| Compound | Symmetry | System | Method | Remark | Result |
|---|---|---|---|---|---|
| Ba2NiPt | R3m | (10-11) surface | ML-r²SCAN+rVV10 | - | surface energy σ 0.53 J/m^2 |
| La2ScTaO7 | Imma, orthorhombic | - | ML-r²SCAN+U | without LO-TO splitting | highest Γ-point phonon frequency 814 cm-1 |